Surrogate-model predictions

compound & case & theory & remark & transition level ε(2+/+) measured down from the CBM [eV] \\
\hline
alpha-alumina & vacancy–cobalt complex (Va$_{Al}$–Co$_{i}$) & ML-HSE06 & shallow levels aren't counted & 7.09 \\